1. Co2Sn2Y (space group R-3m): ML-r2SCAN meta-GGA interband contribution to ε_2 at 1.5 eV 19.1
2. MoPd4Ti2 (space group C2/m): ML-r2SCAN meta-GGA interband contribution to ε_2 at 1.5 eV 31.4
3. Y4As3P (space group Cmmm): ML-r2SCAN meta-GGA interband contribution to ε_2 at 1.5 eV 11.4
4. Sr2IrGa3 (space group P63/mmc): ML-r2SCAN meta-GGA interband contribution to ε_2 at 1.5 eV 18.6
5. AuCdPt6 (space group P4/mmm): ML-r2SCAN meta-GGA interband contribution to ε_2 at 1.5 eV 26.7
6. Rh2Sc3Zn4 (space group C2/m): ML-r2SCAN meta-GGA interband contribution to ε_2 at 1.5 eV 21.2
7. STa3 (space group I-42m): ML-r2SCAN meta-GGA interband contribution to ε_2 at 1.5 eV 36.2
8. Co2In5 (space group R-3m): ML-r2SCAN meta-GGA interband contribution to ε_2 at 1.5 eV 28.7
9. AuLi2Te2 (space group P63/mmc): ML-r2SCAN+rVV10 interband contribution to ε_2 at 1.5 eV 3.54
10. Fe6RhPt2 (space group P-3m1): ML-r2SCAN meta-GGA interband contribution to ε_2 at 1.5 eV 24.0
11. Al15Ba2Mg2 (space group R-3m): ML-r2SCAN meta-GGA interband contribution to ε_2 at 1.5 eV 43.4
12. B6Mg2Ni21 (space group Fm-3m): ML-r2SCAN meta-GGA interband contribution to ε_2 at 1.5 eV 25.5
13. IrMg3Zn2 (space group P63/mmc): ML-r2SCAN meta-GGA interband contribution to ε_2 at 1.5 eV 21.2
14. NiPtTi (space group Cmcm): ML-r2SCAN meta-GGA interband contribution to ε_2 at 1.5 eV 29.4
15. Ag2Al3Si3 (space group Cmcm): ML-r2SCAN meta-GGA interband contribution to ε_2 at 1.5 eV 29.0
16. Cu4Pd2Zr3 (space group C2/m): ML-r2SCAN meta-GGA interband contribution to ε_2 at 1.5 eV 25.3
17. AgLaPd (space group P-6m2): ML-r2SCAN meta-GGA interband contribution to ε_2 at 1.5 eV 16.5
18. Ba3Fe4Zn4 (space group Immm): ML-r2SCAN meta-GGA interband contribution to ε_2 at 1.5 eV 21.8
19. tellurohauchecornite (BiNi9S8Te): ML-r2SCAN meta-GGA interband contribution to ε_2 at 1.5 eV 22.3
20. SrY3Ru (space group P63/mmc): ML-r2SCAN meta-GGA interband contribution to ε_2 at 1.5 eV 17.7
21. Pt5Te7 (space group C2/m): ML-r2SCAN meta-GGA interband contribution to ε_2 at 1.5 eV 29.9
22. B4Ba3Cu2 (space group C2/m): ML-r2SCAN meta-GGA interband contribution to ε_2 at 1.5 eV 11.4
23. Al6Mg12Zn (space group R-3): ML-r2SCAN meta-GGA interband contribution to ε_2 at 1.5 eV 41.6
24. Ba2CoCu2 (space group Immm): ML-r2SCAN meta-GGA interband contribution to ε_2 at 1.5 eV 19.6